Learned estimates of DFT results for possibly hypothetical materials (not simulated directly)

Fm-3m PbSe(100) on F-43m InP(110) / ML-r2SCAN+rVV10 with HSE06 band edges / valence offset (film less substrate) 0.53 eV
amorphous In50Ti50 oxide / ML-r2SCAN+rVV10 (remark: a learned potential made the glass) / formation energy -2.66 eV/atom
dibarium silicate(1 0 0) surface (No. 62) / ML-r2SCAN+rVV10 / ionization potential 4.45 eV
Co<sub>2</sub>AlSi<sub>2</sub>(01-12) surface (No. 164) / ML-r2SCAN / surface energy 1.86 J/m2
junction between InGaP (In fraction 0.375) and CdSSe (Se fraction 0.9375), pseudomorphic on InP(110) / ML-HSE06 + SOC (remark: this method failed a lab check) / electron barrier from the first layer into the second -0.27 eV
CaNiSnMo<sub>2</sub>P<sub>4</sub>O<sub>20</sub> (No. 6) / ML-HSE06 / estimated band gap 2.90 eV
Sr<sub>3</sub>Sc<sub>7</sub>Zn<sub>9</sub>Si<sub>10</sub> (No. 164) / ML-r2SCAN / estimated band gap 0.00 eV
amorphous As45Ta33Y22 oxide / ML-HSE06 (remark: a learned potential made the glass) / estimated gap with tail states 4.77 eV